Compound; Symmetry; System; Theory; Remark; Result
P63mc MoN(11-20) on Fm-3m Li2O(111); -; -; ML-r²SCAN+rVV10 with HSE06 band edges; this method failed a lab check; E_c − E_F at the interface 3.03 eV
monoclinic ordered K2Ge0.125Sn0.875TeO2; Cm, no. 8; -; ML-r²SCAN+rVV10; -; formation energy from the elements -1.52 eV per atom
cubic platinum diarsenide (PtAs2); Pa-3, no. 205; C_{As} defect, growth conditions most conducive to defect formation; ML-r²SCAN with HSE06 band edges; further charges may be stable; defect formation energy E^f for a mid-gap Fermi level 3.47 eV
orthorhombic Ge2 Pt2 Si2 Y3; Pmmm, no. 47; -; ML-r²SCAN, quasi-harmonic to first order; -; α_V/3 at room temperature (r2SCAN) 10.0 10⁻⁶/K
YCuTeS; P21/c; -; ML-G0W0 with spin-orbit coupling; -; estimated bandgap 0.99 eV
bismuth gallium boron lanthanum oxide glass (Ga/(Bi+Ga+B+La) = 0.29, B/(Bi+Ga+B+La) = 0.14, La/(Bi+Ga+B+La) = 0.07); -; -; ML-r2SCAN; a learned potential made the glass; static dielectric constant ε_0 19.4
orthorhombic O4 Pr1 Si1 Te1 Y1(120) slab; Pbcm, no. 57; -; ML-r2SCAN; 4f levels left out; E_vac − E_VBM 4.92 eV
orthorhombic In2 Mg2 Sr3; Pbcm, no. 57; neutral V_{Mg} defect, in the magnesium-rich limit; ML-r2SCAN; -; formation enthalpy 0.84 eV
Ag7CdIn8O16; I-4; (103) surface; ML-r2SCAN; -; surface energy 0.80 J/m²
In0.25Ga0.75As0.3125Sb0.6875/MgS0.625Te0.375 on Hg0.5Cd0.5S(110); -; -; ML-HSE06 + SOC; this method failed a lab check; conduction band offset (MgS0.625Te0.375 relative to In0.25Ga0.75As0.3125Sb0.6875) 0.68 eV
AlZnInOx glass (Al:Zn:In = 44:36:20); -; -; ML-r²SCAN+rVV10; a learned potential made the glass; E-modulus 114 GPa
Tl(0001)/1L WSSe (S side down) contact; -; -; ML-r²SCAN+rVV10; -; work of separation without relaxation 0.45 J/m²